Machine-learning estimates, not calculations

| compound | method | work of separation [J m⁻²] |
|---|---|---|
| Pm-3m YbHg(110) on F-43m NiMnSb(110) | ML-predicted r2SCAN+rVV10 | 1.98 |
| Pm-3m YMg(100) on P63/mmc Ru(10-11) | ML-predicted r2SCAN+rVV10 | 3.61 |
| Ag(110) (Fm3̄m)/TiRu(110) (Pm3̄m) junction | ML-predicted r2SCAN+rVV10 | 2.66 |
| Co₂Si(001) (Pnma)/Cd(0001) (P6₃/mmc) junction | ML-predicted r2SCAN+rVV10 | 1.98 |